1. C11H9As3O4 [P21/m]: ML-r2SCAN+rVV10 shifted to the HSE06 gap predicted onset energy in excess of the band gap Eg 0.10 eV